Neural-network predictions for materials that may not exist (not simulated directly)

ML-HSE06 predicts that Ir<sub>2</sub>Sn<sub>3</sub>Cr<sub>2</sub>SrSe<sub>8</sub> (C2/m) has a predicted E<sub>g</sub> of 0.31 eV.

ML-r2SCAN gives Al<sub>2</sub>GaN<sub>3</sub> (10-10) (P6<sub>3</sub>mc) an ionization potential of 5.70 eV.

ML-r2SCAN+rVV10 with HSE06 band edges gives the F-43m InSb (110)/I4/mcm Ba<sub>3</sub>SiO<sub>5</sub> (001) heterointerface a valence band offset ΔE<sub>v</sub> (positive if lower in Ba<sub>3</sub>SiO<sub>5</sub>) of 1.25 eV.

ML-r2SCAN gives a neutral O vacancy in MnMg2WO6 (P21/c) (O-rich) an energy of formation of 5.54 eV.

ML-r2SCAN gives Mg2Mn(CN2)3 (P63/mcm) an effective mass of electrons of 1.59 m₀.

ML-r2SCAN+rVV10 predicts that amorphous Zr–Mg–Hf–O–N (16.8 at.% Zr, 10.7 at.% Mg, 10.7 at.% Hf, 53.7 at.% O and 8 at.% N) (remark: a learned potential made the glass) has an E of 141 GPa.

ML-r2SCAN0 gives TiCoAs<sub>2</sub>O<sub>6</sub> (P1) a predicted E<sub>g</sub> of 4.61 eV.

ML-r2SCAN with HSE06 band edges predicts that Y<sub>2</sub>Au deposited on diamond (111) (remark: this method failed a lab check) has a Schottky barrier to the conduction band of 4.14 eV.

ML-r2SCAN predicts that In9MnY2 (P4/mmm, #123) has a modulus of elasticity in shear of 26.4 GPa.

ML-r2SCAN and r2SCAN+rVV10 gives Ba4CaTe5 (P1) a static k value of 12.0.

ML-r2SCAN+rVV10 predicts that bilayer NbSeS (remark: this method failed a lab check) has an interlayer separation energy of 0.370 J m-2.

ML-r2SCAN+rVV10 predicts that CsI<sub>2</sub> (100) (I4/mmm) has an E<sub>surf</sub> of 0.19 J m-2.

ML-r2SCAN+rVV10 gives amorphous Al<sub>20.2</sub>Ge<sub>7</sub>W<sub>5.6</sub>Si<sub>2.1</sub>O<sub>65.2</sub> (remark: a learned potential made the glass) an E of 91 GPa.

ML-r2SCAN gives La4InSi (P21/m) a predicted E<sub>g</sub> of 0.00 eV.

ML-HSE06 gives LaHfSbO6 (P212121) a static k value of 16.6.

ML-HSE06 gives Si<sub>4</sub>O<sub>13</sub>P<sub>2</sub> (P1) a predicted E<sub>g</sub> of 7.41 eV.

ML-r2SCAN predicts that Co<sub>3</sub>Mg (I4/mmm) has a bulk resistivity at room temperature of 9.2 μΩ cm.

ML-r2SCAN+rVV10 with HSE06 band edges predicts that the Fm-3m NaF (100)/P-4m2 Si<sub>3</sub>Ge (110) [diamond structure (100)] heterointerface has a valence band offset ΔE<sub>v</sub> (positive if lower in Si<sub>3</sub>Ge) of -5.88 eV.

ML-r2SCAN gives amorphous Si68La32 oxide (remark: a learned potential made the glass) a formation energy of -3.19 eV atom⁻¹.

ML-r2SCAN+U+rVV10 gives C<sub>4</sub>H<sub>6</sub>MnO<sub>6</sub> (P2<sub>1</sub>2<sub>1</sub>2<sub>1</sub>) (remark: without LO-TO splitting) a highest optical phonon frequency at Γ of 3325 cm-1.

ML-r2SCAN+rVV10 gives Ga<sub>4</sub>Sb<sub>3</sub>N (P-43m) a heat of formation of -0.06 eV atom⁻¹.

ML-r2SCAN with HSE06 band edges gives a tellurium-on-oxygen substitution in NbLaO<sub>4</sub> (C2/c) (remark: further charges may be stable) a (0/+1) defect level above the top of the valence band of 2.36 eV.

ML-r2SCAN+rVV10 gives the Zr<sub>3</sub>Se<sub>2</sub> homobilayer (remark: this method failed a lab check) an interlayer separation energy of 0.451 J m-2.

an ML model of a dielectric-dependent hybrid+SOC predicts that Ba0.5Sr0.5TiO3/BaTiO3 on SrTiO3(001) (remark: this method failed a lab check) has a conduction band offset ΔE<sub>c</sub> (positive if lower in Ba<sub>0.5</sub>Sr<sub>0.5</sub>TiO<sub>3</sub>) of -0.05 eV.

ML-r2SCAN predicts that amorphous Te<sub>24.5</sub>Sr<sub>13.2</sub>O<sub>62.3</sub> (remark: a learned potential made the glass) has a predicted electronic gap counting tail states of 2.66 eV.

ML-r2SCAN predicts that V<sub>2</sub>TiNa<sub>2</sub>S<sub>6</sub> (10-1) (C2/m) has a WF of 4.84 eV.

ML-r2SCAN predicts that Pd<sub>5</sub>In<sub>2</sub>Cd<sub>5</sub>O<sub>18</sub> (C2) has a B<sub>0</sub> of 144 GPa.

ML-r2SCAN+rVV10 with HSE06 band edges gives a silver antisite on the magnesium site in MgAg<sub>2</sub>GeTe<sub>4</sub> (I-42m) (remark: further charges may be stable) a (−1/0) defect level above the top of the valence band of 0.06 eV.

an ML model of the study of a defect (r2SCAN, against HSE06's band edges) predicts that a rhodium interstitial in ordered CdSe<sub>0.25</sub>S<sub>0.75</sub> (Pmn2<sub>1</sub>) (remark: further charges may be stable) has a defect formation energy at mid-gap under the most favorable growth conditions of 2.51 eV.

ML-r2SCAN gives a dilute solid solution of molybdenum in A15 W an enthalpy of dissolution of the solute from its elemental form of 0.04 eV.

ML-r2SCAN and r2SCAN+rVV10 predicts that ordered Zn<sub>0.5</sub>Hg<sub>0.5</sub>Te (Cc) has a high-frequency dielectric constant of 10.5.

ML-RPBE predicts that In<sub>6</sub>Sb<sub>7</sub> (01-12) (R-3m) has a WF of 4.16 eV.